Within ML-r2SCAN, Ba6SrZr(BO3)6 [R-3] is found to have an electron band mass of 6 m_e.
Within ML-r2SCAN+rVV10, I4/m Ti5Te4(110) on P63/mmc MoTe2(0001) (remark: this method failed a lab check) is found to have a work of separation of 0.3 J/m2.
Within ML-r2SCAN, Sr4Bi3SbO12 [C2/m] is found to have a formation energy of -2.1 eV atom⁻¹.
Cu2RhO2F [P2/m] (evaluated at temperature T = 300 K) was studied in ML-r2SCAN, where its lattice thermal conductivity κ_l in the absence of isotopic disorder equals 14 W m-1 K-1.
Within ML-HSE06, Mo5Al4B20 [Cmmm] is found to have an estimated bandgap energy of 0.0 eV.
Within ML-r2SCAN+rVV10, melt-quenched amorphous Si0.83Mg0.17OxNy (N/(N+O) = 0.4) (remark: a learned potential made the glass) is found to have a formation energy per atom (E_form) of -2.1 eV atom⁻¹.
V6BeSi [Pm-3] was studied in ML-r2SCAN, where its bulk modulus B_0 equals 184 GPa.
Within ML-HSE06, CsAlF4·2H2O [C2/c] is found to have an estimated bandgap energy of 8.7 eV.
Migration of the Sn interstitial in Sn3ZnO4 [Cm] (ion charge: 2, path: the easiest) was studied in ML-HSE06 on a learned potential's paths, where its barrier height for migration equals 0.3 eV.
Within ML-r2SCAN+rVV10, Pt(111) on top of Ba2ZnO3(010), coincidence cell 2 (remark: this method failed a lab check) is found to have a work of separation of 0.8 J/m2.
IrGa on ZnO(000-1) was studied in ML-r2SCAN with HSE06 band edges (remark: this method failed a lab check), where its Schottky barrier to the conduction band equals 0.0 eV.
Within ML-HSE06, the point defect Ba(K) in KCu2TaSe4 [Ama2] (remark: further charges may be stable) is found to have a transition level ε(+1/0) measured from the VBM of 2.1 eV.
Within ML-r2SCAN+rVV10, a stack of two ZnC4H2O4(H2O)2 monolayers (remark: this method failed a lab check) is found to have a work of separation of 0.62 J/m2.
Within ML-r2SCAN, Sr4Bi3F17 [P1] (remark: without LO-TO splitting) is found to have a maximum zone-center phonon frequency (no LO-TO splitting) of 454 cm^-1.
Within ML-r2SCAN+U, CsNaMn5As2W2O18 [P21/c] is found to have a formation energy of -2.0 eV atom⁻¹.
BaPd(010) on top of Au(111), coincidence cell 2 was studied in ML-r2SCAN+rVV10 (remark: this method failed a lab check), where its work of separation equals 1.6 J/m2.
Nb3Cd3GeBiO14 [C2/c] was studied in ML-PBEsol, where its estimated bandgap energy equals 2.6 eV.
Cmcm ZrGe2(010) on R-3 BiI3(01-12) was studied in ML-r2SCAN+rVV10 with HSE06 band edges (remark: this method failed a lab check), where its Schottky barrier to the conduction band equals 0.2 eV.
Within ML-RPBE, the (001) surface of NdInVN3 [P4/nmm] is found to have an E_ad of H using RPBE of -0.1 eV.
Ba vacancy migration in Ba5P8 [C2/m] (ion charge: 2, path: the easiest) was studied in ML-r2SCAN+rVV10 on a learned potential's paths, where its barrier height for migration equals 1.3 eV.
Rb6MnAl2 [P-1] was studied in ML-r2SCAN, where its Drude plasma energy ħΩ_p equals 1.6 eV.
P63/mmc Ti(10-11) on C2/m Sc2Si2O7(110) was studied in ML-r2SCAN+rVV10 with HSE06 band edges (remark: this method failed a lab check), where its Schottky barrier to the conduction band equals 1.1 eV.
Within ML-r2SCAN, amorphous Mo69Ta18La13 oxide (remark: a learned potential made the glass) is found to have an ε(0) of 14.
Within ML-r2SCAN, the point defect V(N)^{×} in CrTi4N5 [R-3m] (in the nitrogen-rich limit) is found to have a formation energy E_f of 2.1 eV.